| crystal | symmetry | system | theory | remark | result |
|---|---|---|---|---|---|
| P-3m1 platinum diselenide (0001)/P63/mmc copper(II) sulfide (0001) | - | - | ML-r2SCAN+rVV10 | this method failed a lab check | work of separation 0.81 J m-2 |
| Cmcm Gd3NbO7 (100) with a P42/nmc zirconia (001) overlayer | - | - | ML-r2SCAN+rVV10 with HSE06 band edges | 4f levels left out | valence band lineup (ZrO2 measured from Gd3NbO7) -0.96 eV |
| Nd2O2(CO3) | P-1, No. 2 | (110) face | ML-r²SCAN | 4f levels left out | E_vac − E_VBM 6.05 eV |
| amorphous As54Ge10Se36 | - | - | ML-HSE06 | a learned potential made the glass | predicted bandgap without tail states 1.92 eV |
| amorphous Sb35Ge13S52 | - | - | an ML model of a learned potential | - | dens. 4.00 g cm⁻³ |
| BaMnGaBiO6 | P2/c, No. 13 | - | ML-r²SCAN | - | ε(0) 29.6 |
| LaTaO4 | P21/c, No. 14 | interstitial hydrogen (H_i) | an ML model of the study of a defect (r2SCAN, against HSE06's band edges) | further charges may be stable | energy of formation of the defect with the Fermi energy at the gap centre, in the growth limit that favours it 0.13 eV |
| a-Hf26.5Sc6.2Zr1.7O65.6 | - | - | ML-r2SCAN+rVV10 | a learned potential made the glass | elastic modulus 148 GPa |
| Y4AlS3 | Cmmm | - | ML-PBEsol+SOC | - | ρ(300 K) 30.3 uOhm cm |
| MgScInSiB | R3m, No. 160 | - | ML-r²SCAN | - | ħω_p 5.01 eV |
| Sr3Mg6Bi2Cl24 | Pnma | - | ML-r²SCAN | - | shear modulus G 13.8 GPa |
| P-3m1 GST (0001)/F-43m gallium arsenide (110), fit 3 | - | - | ML-r2SCAN+rVV10 | this method failed a lab check | work of separation 0.29 J m-2 |